# Machine-learning estimates for possibly hypothetical materials

tetragonal LiBe4P3 [I-4m2] by ML-r2SCAN meta-GGA => bulk modulus 83 GPa
single-layer Bi2Se3/TiTe2 by ML-r2SCAN+rVV10 => unrelaxed work of separation 0.3 J/m²